Machine-learning estimates, not calculations

{"compound": "InGaZnO4", "space_group": "P2/m", "system": "defect pair of a Hf-for-Ga substitution and a Ge-for-Zn substitution, ordered alloy phase", "method": "estimated HSE06", "E_bind (> 0 is attractive) for Fermi level at the valence band maximum [eV]": -0.52}
{"compound": "cubic diamond (C)", "system": "defect pair of substitutional Sn and substitutional Si", "method": "ML-HSE06", "E_bind (> 0 is attractive) for Si_C^0 + Sn_C^0 → (Si_C-Sn_C)^0 [eV]": -3.18}
{"compound": "monoclinic HfO2", "space_group": "P21/c", "system": "defect pair of a Na-for-Hf substitution and a C-for-Hf substitution", "method": "surrogate HSE06", "E_bind (> 0 is attractive) for Fermi level at the host's own trapped hole's level [eV]": 0.88}
{"compound": "zinc blende InP", "system": "defect pair of a Mo-for-In substitution and a Li-for-In substitution", "method": "ML-HSE06", "E_bind (> 0 is attractive) for Li_In^2- + Mo_In^2+ → (Li_In-Mo_In)^0 [eV]": 1.16}